formula & space group & functional & reflectance at the local minimum of the reflection spectrum [%] \\
\hline
Ba$_{6}$InFeCu$_{6}$ & No. 194 & ML-r2SCAN & 44.4 \\
Ca$_{12}$V$_{6}$Fe$_{3}$Cu$_{15}$W$_{2}$ & No. 123 & ML-r2SCAN & 48.5 \\
ZrGa$_{4}$Ni$_{2}$ & No. 65 & ML-r2SCAN & 47.9 \\
NbRhAu & I4mm & ML-r2SCAN & 49.2 \\
La$_{4}$Ag$_{2}$Ni & No. 191 & ML-r2SCAN & 48.5 \\
HfPS & No. 71 & ML-r2SCAN & 33.2 \\
TaTi7Si16 & Pmmn & ML-r2SCAN & 48.2 \\
Sr$_{3}$Rh$_{2}$Ga$_{4}$ & No. 12 & ML-r2SCAN & 48.0 \\
Sc4TaNiRh2Au & P2/m & ML-r2SCAN & 37.5 \\
Ba$_{8}$PdMg$_{2}$In & No. 10 & ML-r2SCAN & 36.3 \\
Nb$_{3}$V$_{3}$Sn$_{2}$ & No. 25 & ML-r2SCAN & 52.2 \\
YP & No. 225 & ML-r2SCAN & 31.8 \\
DyHo$_{2}$Ni$_{3}$Se$_{6}$ & No. 191 & ML-r2SCAN & 25.2 \\
Ta$_{4}$AlGe$_{3}$ & No. 151 & ML-r2SCAN & 46.4 \\
Sc$_{5}$Ru$_{4}$Au & No. 123 & ML-r2SCAN & 39.0 \\
Mg$_{3}$RhIn & No. 187 & ML-r2SCAN & 52.4 \\